Surrogate-model predictions

At the surrogate HSE06 level, a nearest-neighbor Hf_Zn–Si_Zn pair in wurtzite zinc oxide (P6_3mc) (remark: shallow levels aren't counted) shows a (+3/+4) charge transition level above the VBM of 2.14 eV.